Neural-network predictions for known or invented materials (not first-principles results)

- RbTl₂MgF₅ in P2/m, Mg-site vanadium: ML-r²SCAN with HSE06 band edges (remark: further charges may be stable) transition level above valence band (0/-1) 4.57 eV
- Cs₃KRe₂N₆ in Cm: ML-r2SCAN estimated band gap 2.06 eV
- IrSi/6H-SiC(000-1) Schottky contact: ML-r2SCAN interface energy 1.60 J/m²
- AlP₁₋ₓSbₓ (x = 0.5)/In₀.₇₅Al₀.₀₆₂₅Ga₀.₁₈₇₅As, pseudomorphic on AlAs₀.₂₅Sb₀.₇₅(001): ML-HSE06 + SOC (remark: this method failed a lab check) hole barrier from the first layer into the second -0.02 eV
- HgₓMg₁₋ₓSe (x = 0.3125)/In₀.₂₅Al₀.₆₈₇₅Ga₀.₀₆₂₅As₀.₉₃₇₅P₀.₀₆₂₅, pseudomorphic on In₀.₃₁₂₅Al₀.₆₈₇₅As₀.₉₃₇₅P₀.₀₆₂₅(001): ML-HSE06 + SOC (remark: this method failed a lab check) electron barrier from the first layer into the second 0.76 eV
- Nb₂WO₆ in P4₂/mnm: ML-r2SCAN estimated band gap 0.00 eV
- rhombohedral KLaO₂(10-14)/TiO₂(110) [P4₂/mnm] interface: ML-r²SCAN+rVV10 with HSE06 band edges valence offset (film less substrate) 1.02 eV
- melt-quenched amorphous Ti₀.₄₁Al₀.₃₂Si₀.₁₆Ta₀.₁₁O₁.₉: ML-r²SCAN with HSE06's shift (remark: a learned potential made the glass; this method failed a lab check) estimated Tauc gap 4.31 eV
- MgBe₂Te₃(0 1 0) surface in Cc: ML-RPBE adsorption energy of OH by RPBE 0.19 eV
- Ca₂Th₄Ti₅Si₂P₆ in I4/mcm: ML-r2SCAN bulk modulus 103 GPa
- Sr₁₁Al₇Au₃₆ in P2₁3: ML-r2SCAN shear modulus 21.5 GPa
- Mg₇Cd₃Se₃S₇ in Pmn2₁: ML-r²SCAN and r²SCAN+rVV10 static dielectric constant 7.1
- TiMnCo₄Ge₂(11-20) surface in R-3m: ML-r2SCAN work function 4.51 eV
- hexagonal CaIn₂P₂(0001)/trigonal SnSe₂(0001) interface: ML-r²SCAN+rVV10 with HSE06 band edges valence offset (film less substrate) 0.86 eV
- cubic RbI(100)/orthorhombic CsO(010) interface: ML-r²SCAN+rVV10 with HSE06 band edges valence offset (film less substrate) -2.32 eV
- Li₁₆Hf₂Cu₄MoO₁₇ in I-4, 300 K: ML-r2SCAN isotopically pure lattice thermal conductivity 2.33 W/(m K)
- CdS₁₋ₓSeₓ (x = 0.8125)/AlAs₁₋ₓSbₓ (x = 0.6875), pseudomorphic on GaSb(001): ML-HSE06 + SOC (remark: this method failed a lab check) electron barrier from the first layer into the second 1.06 eV
- Sc₂CoSb(0 0 1) surface in P2₁/m: ML-r²SCAN+rVV10 work function 2.92 eV
- CaCdSe₂ in R-3m, Ca monovacancy (V_Ca): ML-r²SCAN with HSE06 band edges (remark: further charges may be stable) transition level above valence band (0/-1) 0.38 eV
- a-SiO₂/a-HfO₂ interface with C–Ag oxide interlayer (cation ratio 75:25): ML-r2SCAN (remark: a learned potential made the glass; this method failed a lab check; the HfO2 is largely crystalline) threshold shift -0.987 V
- NiAl(110) on Sc2O3(110) (bixbyite structure): ML-r²SCAN+rVV10 with HSE06 band edges electron barrier 2.03 eV
- AlAs₁₋ₓSbₓ (x = 0.25)/MgSe, pseudomorphic on InAs(110): ML-HSE06 + SOC (remark: this method failed a lab check) hole barrier from the first layer into the second 1.96 eV
- Ag in Fm-3m, dilute Hf solute: ML-r2SCAN heat of solution from its element 0.55 eV
- Cs₃InAs₂ in P2₁/c, Cs-site Ba (Ba_Cs): ML-HSE06 (remark: further charges may be stable) transition level above valence band (0/-1) 1.29 eV